| Compound | Space group | Case | Theory | Remark | (0/−1) level relative to the valence band maximum [eV] |
|---|---|---|---|---|---|
| AlSr2BaO4F | No. 140 | B_O center | ML-r2SCAN with HSE06 band edges | further charges may be stable | 3.6 |
| Hg2P3Cl | C2/c | Se on Cl's site | ML-r2SCAN with HSE06 band edges | further charges may be stable | 0.4 |
| AlSb | No. 186 | Ho_Al center | ML-HSE06 | further charges may be stable; 4f levels left out | 1.7 |
| GeIrSe | No. 4 | Cl_Se center | ML-DD-RSH-CAM | further charges may be stable | 0.8 |